Ag<sub>2</sub>F<sub>18</sub>HfLi<sub>6</sub> (P4<sub>2</sub>/mnm) by ML-r²SCAN + spin-orbit coupling -> spin-splitting parameter α of the valence band 0.000 eV Å
Ba<sub>2</sub>MgO<sub>5</sub>Sn (Cmc2<sub>1</sub>) by ML-r²SCAN + spin-orbit coupling -> spin-splitting parameter α of the valence band 0.094 eV Å
As<sub>4</sub>Ni<sub>4</sub>W<sub>3</sub> (I-42m) by ML-r²SCAN + spin-orbit coupling -> spin-splitting parameter α of the valence band 0.161 eV Å
HI<sub>3</sub>KLuO<sub>10</sub> (P-1) by ML-r²SCAN + spin-orbit coupling -> spin-splitting parameter α of the valence band 0.000 eV Å
KBaVO4 (P1) by ML-r²SCAN + spin-orbit coupling -> spin-splitting parameter α of the valence band 0.063 eV Å
Sr6Ce2ZrGeP10 (C2/m) by ML-r²SCAN + spin-orbit coupling -> spin-splitting parameter α of the valence band 0.000 eV Å
CrLiO<sub>8</sub>Sb<sub>4</sub> (P-4b2) by ML-r²SCAN + spin-orbit coupling -> spin-splitting parameter α of the valence band 0.056 eV Å
Rb2UTeO7 (P21/c) by ML-r²SCAN + spin-orbit coupling -> spin-splitting parameter α of the valence band 0.000 eV Å
PPdS<sub>4</sub>Tl (I4/mcm) by ML-r²SCAN + spin-orbit coupling -> spin-splitting parameter α of the valence band 0.000 eV Å
Ba2Sr2As2O (Cmc21) by ML-r²SCAN + spin-orbit coupling -> spin-splitting parameter α of the valence band 0.146 eV Å
C<sub>2</sub>F<sub>6</sub>MgO<sub>6</sub>S<sub>2</sub> (R-3) by ML-r²SCAN + spin-orbit coupling -> spin-splitting parameter α of the valence band 0.000 eV Å
LiAl2AsTe2 (I-4m2) by ML-r²SCAN + spin-orbit coupling -> spin-splitting parameter α of the valence band 0.100 eV Å
C<sub>15</sub>H<sub>14</sub>Br<sub>2</sub>O<sub>2</sub>Ge (P-1) by ML-r²SCAN + spin-orbit coupling -> spin-splitting parameter α of the valence band 0.000 eV Å
CsPPdSe<sub>4</sub> (I4/mcm) by ML-r²SCAN + spin-orbit coupling -> spin-splitting parameter α of the valence band 0.000 eV Å
H<sub>16</sub>N<sub>14</sub>O (P-1) by ML-r²SCAN + spin-orbit coupling -> spin-splitting parameter α of the valence band 0.000 eV Å
K2Li4Mg3S12Br3 (Pmn21) by ML-r²SCAN + spin-orbit coupling -> spin-splitting parameter α of the valence band 0.046 eV Å
Bi<sub>8</sub>Br<sub>4</sub>ClI<sub>3</sub>S<sub>8</sub> (Cmc2<sub>1</sub>) by ML-r²SCAN + spin-orbit coupling -> spin-splitting parameter α of the valence band 0.236 eV Å
H<sub>8</sub>N<sub>2</sub>O<sub>5</sub> (P2<sub>1</sub>/c) by ML-r²SCAN + spin-orbit coupling -> spin-splitting parameter α of the valence band 0.000 eV Å
Br<sub>2</sub>CaClTl (Cm) by ML-r²SCAN + spin-orbit coupling -> spin-splitting parameter α of the valence band 0.140 eV Å
CsScZnSbF9 (P2) by ML-r²SCAN + spin-orbit coupling -> spin-splitting parameter α of the valence band 0.064 eV Å
GeORb<sub>2</sub>Se<sub>2</sub> (C2/m) by ML-r²SCAN + spin-orbit coupling -> spin-splitting parameter α of the valence band 0.000 eV Å
C<sub>22</sub>H<sub>24</sub>S<sub>4</sub>O<sub>4</sub>Zn (P-1) by ML-r²SCAN + spin-orbit coupling -> spin-splitting parameter α of the valence band 0.000 eV Å
Tl2O2ICs (Pmm2) by ML-r²SCAN + spin-orbit coupling -> spin-splitting parameter α of the valence band 0.162 eV Å
CdCsSe<sub>3</sub>Tb (Cmcm) by ML-r²SCAN + spin-orbit coupling -> spin-splitting parameter α of the valence band 0.000 eV Å